Predictions of a model fitted to DFT for materials that may not exist.

| crystal | functional | remark | Young modulus [GPa] |
|---|---|---|---|
| amorphous Ga0.44Se0.07S0.49 | ML-r2SCAN+rVV10 | a learned potential made the glass | 48.8 |
| amorphous Y0.79Hf0.14Al0.07O1.57 | ML-r2SCAN+rVV10 | a learned potential made the glass | 118 |
| amorphous LaSrPOxNy (La:Sr:P = 76:13:11, O:N = 29:71) | ML-r2SCAN+rVV10 | a learned potential made the glass | 65 |
| amorphous TiPbOxNy (Ti:Pb = 61:39, O:N = 31:69) | ML-r2SCAN+rVV10 | a learned potential made the glass | 81 |
| Fe0.83Au0.07B0.1 glass | ML-DFT-r2SCAN | a learned potential made the glass; the modulus is about 15% above a fully relaxed glass's | 139 |
| amorphous Zr–P (25 at.% Zr and 75 at.% P) | ML-DFT-r2SCAN | a learned potential made the glass; the modulus is about 15% above a fully relaxed glass's | 87 |
| amorphous Si0.36N0.54O0.1 (2.877 g/cm3) | ML-r2SCAN+rVV10 | a learned potential made the glass | 266 |
| amorphous Ca0.79Ta0.21O1.315 | ML-r2SCAN+rVV10 | a learned potential made the glass | 76 |